Surrogate-model predictions

Within surrogate r²SCAN+rVV10, a NaTmS2(0001)/hexagonal CdSe(11-20) junction is found to have a work of separation of 0.39 J/m².
Within surrogate r²SCAN+rVV10, a Ca3AsN(100)/NaCl(110) junction is found to have a work of separation of 0.57 J/m².
Within surrogate r²SCAN+rVV10, P-3m1 TiTe2(0001) on Fm-3m Co(111) is found to have a work of separation of 1.3 J/m².
a PtCoO2(01-12)/MoSi2(101) junction was studied in surrogate r²SCAN+rVV10, where its work of separation equals 2.82 J/m².
Within surrogate r²SCAN+rVV10, Fm-3m TbAs(100) on P4/nmm PrOBr(001) (remark: this method failed a lab check: work of separation) is found to have a work of separation of 0.57 J/m².
a Ti2N(111)/RbCl(100) junction was studied in surrogate r²SCAN+rVV10 (remark: this method failed a lab check: work of separation), where its work of separation equals 0.56 J/m².
Within surrogate r²SCAN+rVV10, a NiSi2(111)/Nb3Au(111) junction is found to have a work of separation of 3.91 J/m².
a CrB(010)/NbAs(103) junction was studied in surrogate r²SCAN+rVV10, where its work of separation equals 3.67 J/m².
Within surrogate r²SCAN+rVV10, a Zr5Te6(10-10)/Lu(0001) junction is found to have a work of separation of 1.96 J/m².
a Sr2NBr(10-11)/LaCuOSe(101) junction was studied in surrogate r²SCAN+rVV10, where its work of separation equals 0.7 J/m².
Within surrogate r²SCAN+rVV10, a SmSI(0001)/AgCuS(010) junction is found to have a work of separation of 0.19 J/m².
Within surrogate r²SCAN+rVV10, a TiO2(101) (P42/mnm)/triclinic HfZrO4(101) [baddeleyite (-101)] junction is found to have a work of separation of 1.94 J/m².